Estimates for ideal, clean interfaces

estimated r2SCAN+rVV10 gives hexagonal MoN(10$\bar{1}$0) on cubic LaCd(110) a work of separation of 2.99 J/m². estimated r2SCAN+rVV10 predicts that cubic Pt(111) on cubic UO$_3$(100) (remark: this method failed a lab check: work of separation) has a work of separation of 0.99 J/m². estimated r2SCAN+rVV10 predicts that R-3m Ti5Al2C3(0001) on Pm-3m RbHgF3(110) (remark: this method failed a lab check: work of separation) has a work of separation of 4.84 J/m². estimated r2SCAN+rVV10 gives I41/amd Zr9S2(001) on Fm-3m KCl(100) (remark: this method failed a lab check: work of separation) a work of separation of 0.6 J/m². estimated r2SCAN+rVV10 predicts that cubic BaSnO$_3$(110) on cubic Rb$_2$Te(110) has a work of separation of 0.89 J/m². estimated r2SCAN+rVV10 predicts that Fm-3m Au(100) on I-42d CuInSe2(103) (remark: this method failed a lab check: work of separation) has a work of separation of 1.35 J/m². estimated r2SCAN+rVV10 gives monoclinic MoO$_2$(010) on orthorhombic FeP$_2$(001) (remark: this method failed a lab check: work of separation) a work of separation of 2.05 J/m². estimated r2SCAN+rVV10 gives hexagonal Co(10$\bar{1}$0) on orthorhombic NiSi(011) a work of separation of 3.47 J/m². estimated r2SCAN+rVV10 gives R-3m Sb2Te3(0001) on R-3m RbSmO2(0001) a work of separation of 0.31 J/m². estimated r2SCAN+rVV10 predicts that hexagonal Hf(10$\bar{1}$0) on cubic RbCl(100) (remark: this method failed a lab check: work of separation) has a work of separation of 0.54 J/m². estimated r2SCAN+rVV10 gives P6/mmm ThNi2(10-10) on P63/mmc MnSb(10-10) a work of separation of 3 J/m². estimated r2SCAN+rVV10 predicts that cubic Pd(100) on cubic RhSi(110) has a work of separation of 3.87 J/m². estimated r2SCAN+rVV10 gives orthorhombic Cu$_2$SnTe$_3$(101) on rhombohedral BiI$_3$(0001) (remark: this method failed a lab check: work of separation) a work of separation of 0.28 J/m². estimated r2SCAN+rVV10 predicts that orthorhombic CrB(010) on cubic Ag(111) has a work of separation of 2.64 J/m². estimated r2SCAN+rVV10 predicts that monoclinic TiO(201) on cubic CsCl(110) (remark: this method failed a lab check: work of separation) has a work of separation of 0.69 J/m². estimated r2SCAN+rVV10 gives trigonal SiTe$_2$(01$\bar{1}$1) on tetragonal ZrH$_2$(101) a work of separation of 1.47 J/m². estimated r2SCAN+rVV10 gives P6/mmm NbAu2(10-10) on P4/mmm BaNb7O9(001) a work of separation of 2.41 J/m². estimated r2SCAN+rVV10 gives hexagonal Zr(10$\bar{1}$0) on hexagonal LiPd(10$\bar{1}$0) a work of separation of 3.72 J/m². estimated r2SCAN+rVV10 predicts that Pm-3m RuAl(100) on Cmcm LaRh(111) has a work of separation of 3.84 J/m². estimated r2SCAN+rVV10 gives the V(110)/N-terminated antiperovskite-type Ti$_3$AlN(001) interface (remark: this method has passed no lab check, and failed one on pairs that react) a work of separation of 3.98 J/m². estimated r2SCAN+rVV10 gives cubic Ir(100) on tetragonal TbVO$_4$(110) (remark: this method failed a lab check: work of separation) a work of separation of 1.44 J/m². estimated r2SCAN+rVV10 predicts that the Ru(0001)/tugarinovite-type WO$_2$(100) interface (remark: this method has passed no lab check, and failed one on pairs that react) has a work of separation of 2.36 J/m². estimated r2SCAN+rVV10 gives hexagonal PtSn(10$\bar{1}$1) on cubic CdSe(100) (remark: this method failed a lab check: work of separation) a work of separation of 1.23 J/m². estimated r2SCAN+rVV10 predicts that orthorhombic Cu$_2$SnTe$_3$(010) on hexagonal Zr(10$\bar{1}$1) has a work of separation of 2.42 J/m². estimated r2SCAN+rVV10 gives monoclinic TaSb$_2$(20$\bar{1}$) on orthorhombic P$_2$O$_5$(100) (remark: this method failed a lab check: work of separation) a work of separation of 0.14 J/m². estimated r2SCAN+rVV10 predicts that monoclinic NdS$_2$(100) on cubic Cu$_3$NbSe$_4$(100) has a work of separation of 0.97 J/m². estimated r2SCAN+rVV10 gives cubic PtIn$_2$(111) on cubic V(110) a work of separation of 2.85 J/m². estimated r2SCAN+rVV10 predicts that orthorhombic PtSi(101) on trigonal BaMg$_2$Sb$_2$(0001) (remark: this method failed a lab check: work of separation) has a work of separation of 1.59 J/m². estimated r2SCAN+rVV10 gives rhombohedral RbLaO$_2$(10$\bar{1}$4) on TiO$_2$(110) [P4$_2$/mnm] a work of separation of 1.27 J/m². estimated r2SCAN+rVV10 gives cubic LaS(100) on monoclinic CuAl(11$\bar{2}$) a work of separation of 1.48 J/m². estimated r2SCAN+rVV10 gives the Ca(001)/rock salt-type HfN(110) interface (remark: this method has passed no lab check, and failed one on pairs that react) a work of separation of 2.49 J/m². estimated r2SCAN+rVV10 predicts that hexagonal Nb$_2$GaC(0001) on hexagonal Li$_3$As(0001) (remark: this method failed a lab check: work of separation) has a work of separation of 1.54 J/m².